Estimated by a model fitted to DFT

formula & theory & work of separation [J/m²] \\
\hline
film of xenon(111) (Fm-3m) on Ho$_{2}$O$_{2}$Se(0001) (P-3m1) & estimated r²SCAN+rVV10 & 0.15 \\
P-6m2 MoP(0001) on Pa-3 PdSb2(100) & estimated r²SCAN+rVV10 & 2.99 \\